The numbers that follow are not calculations or measurements: all are machine-learned estimates of what the specified method would give. Some random noise has been added.

Within ML-estimated r2SCAN, the interface segregation energy (referenced to the dopant inside the semiconductor, negative if the best interface site attracts it) for B on a host lattice site where Cu meets Si(001) (remark: an idealized interface) comes to -0.48 eV.
System: substitutional Se located at the SiGe(001)/PtSn<sub>4</sub> boundary (remark: an idealized interface); functional: ML-estimated r2SCAN; segregation energy (dopant energy at the best interface site minus that inside the semiconductor): about -1.59 eV.
The ML-estimated r2SCAN data give the segregation energy (dopant energy at the best interface site minus that inside the semiconductor) for the B_i defect in the interfacial region of Ta/Si(001) (remark: an idealized interface) as -4.1 eV.
At the ML-estimated r2SCAN level, the dopant segregation energy (positive if the dopant prefers the semiconductor interior to every interface site) for ReSi on SiGe(001) with interstitial S at the interface (remark: an idealized interface) is about -3.7 eV.
The ML-estimated r2SCAN prediction for the interface segregation energy (referenced to the dopant inside the semiconductor, negative if the best interface site attracts it) of substitutional As on the Si site at the junction of NiGe and Si(111) (remark: an idealized interface) is about -0.6 eV.
If you need the best-site segregation energy (interface minus semiconductor interior) for Mo at an interstitial site at the boundary between Si(111) and a film of NbNi<sub>3</sub> (remark: an idealized interface), ML-estimated r2SCAN gives -2.6 eV.
Method: ML-estimated r2SCAN; property: interfacial segregation energy (energy at the preferred interface site, taking the semiconductor interior as zero); structure: the C-on-Si substitution at the boundary between SiGe(110) and a film of Tl (remark: an idealized interface); value: 0.0 eV.
Using ML-estimated r2SCAN, we find that the interface segregation energy (referenced to the dopant inside the semiconductor, negative if the best interface site attracts it) for Zn on the Ge sublattice at the Ge(001) face beneath a layer of Li (remark: an idealized interface) is -1.41 eV.
Question: For the B-on-Si substitution at an interface site in the Li/Si(111) stack (remark: an idealized interface), what is the best-site segregation energy in ML-estimated r2SCAN? Answer: -0.6 eV.
The entry for a single O interstitial at the interface of Si(001) with an overlayer of amorphous Ta<sub>0.6</sub>Si<sub>0.4</sub>O<sub>2.3</sub> (remark: an idealized interface; a learned potential made the glass) records the ML-estimated r2SCAN dopant segregation energy (best interface site relative to the semiconductor interior, negative if the interface is preferred) as -1.06 eV.
Note on an interstitial N atom at the Si(001) face beneath a layer of BaGe<sub>6</sub> (remark: an idealized interface): segregation energy (negative when the best interface site is more stable than a site inside the semiconductor) with ML-estimated r2SCAN is about -2.3 eV.
ML-estimated r2SCAN | the Cr_i defect at an interface site in the HfGe/Si(111) stack (remark: an idealized interface) | dopant segregation energy (best interface site relative to the semiconductor interior, negative if the interface is preferred) | -2.9 eV
Going by ML-estimated r2SCAN, the segregation energy (best interface site versus semiconductor bulk, negative values favour pile-up) for one Sc atom in an interstitial position at the junction of Pt<sub>3</sub>Pb (relaxed from COD 1523554) and Si(001) (remark: an idealized interface) should be -2.5 eV.
Going by ML-estimated r2SCAN, the interfacial segregation energy for a single Al atom replacing Si at the interface of SiGe(110) with an overlayer of VGe<sub>2</sub> (CrSi2 type) (remark: an idealized interface) should be about -0.6 eV.
For a system consisting of the Ni interstitial at the boundary between Si(111) and a film of CuAl (relaxed from COD 9017528) (remark: an idealized interface), the ML-estimated r2SCAN minimum segregation energy (interface minus semiconductor interior, at the most favourable site) is -2.1 eV.
